Surrogate-model predictions

Compound; Symmetry; System; Method; Result
wurtzite GaN; P63mc; Fe on Ga's site next to Hf on Ga's site; ML-predicted HSE06; binding energy (positive if they attract) (Fermi level at mid-gap) 0.09 eV
zinc-blende CdTe; -; Si_Cd-F_i pair; ML-estimated HSE06; association energy for Si_Cd(+2) + F_i(-1) → Si_Cd–F_i(+1) 0.81 eV
InGaZnO4; P2/m; lanthanum replacing an indium atom paired with a F_i interstitial, an ordered alloy; ML-HSE06; complex binding energy with E_F at mid-gap 0.57 eV
rock-salt MgO; -; Nb at a site normally held by Mg directly beside a single F atom replacing O; estimated HSE06; pair binding energy (F_O(+1) + Nb_Mg(+3) → F_O–Nb_Mg(+4)) -1.53 eV